# Learned estimates of DFT results (not first-principles results)

When a nitrogen atom occupying a sulfur lattice site in BaCu2GeS4 (P3_121) (at the defect's most favorable μ limit) is calculated with ML-r2SCAN with HSE06 band edges (remark: further charges may be stable), the defect formation energy at mid-gap is 2.38 eV.
When an arsenic atom occupying a germanium lattice site in sodium orthogermanate (P-1) (at the defect's most favorable μ limit) is calculated with ML-r2SCAN with HSE06 band edges (remark: further charges may be stable), the defect formation energy at mid-gap is -0.50 eV.
We ran ML-r2SCAN+rVV10 with HSE06 band edges on an indium atom occupying an aluminum lattice site in Cu2GaAlTe2S2 (C2) (at the defect's most favorable μ limit) (remark: further charges may be stable) and found that its defect formation energy at mid-gap is 0.13 eV.
We ran ML-r2SCAN+rVV10 with HSE06 band edges on In on Cu's site in Cu2CdGeTe3S (Cm) (in the growth that favours it most) (remark: further charges may be stable) and found that its defect formation energy at mid-gap is 1.37 eV.
When a cobalt atom occupying a magnesium lattice site in magnesium mercury cadmium sulfide MgHgCd2S4 (I-42m) (at the defect's most favorable μ limit) is calculated with ML-r2SCAN+rVV10 with HSE06 band edges (remark: further charges may be stable), the defect formation energy at mid-gap is 0.14 eV.
We ran ML-r2SCAN with HSE06 band edges on an yttrium atom occupying a copper lattice site in copper zinc germanium sulfide (I-42m) (at the defect's most favorable μ limit) (remark: further charges may be stable) and found that its defect formation energy at mid-gap is 3.06 eV.
We ran ML-r2SCAN with HSE06 band edges on an arsenic atom occupying a carbon lattice site in calcium indium carbide CaIn2C2 (P6_3/mmc) (at the defect's most favorable μ limit) (remark: further charges may be stable) and found that its defect formation energy at mid-gap is 1.87 eV.
We ran ML-r2SCAN with HSE06 band edges on a potassium atom occupying a barium lattice site in Ba2Sn intermetallic (Pnma) (at the defect's most favorable μ limit) (remark: further charges may be stable) and found that its defect formation energy at mid-gap is 0.24 eV.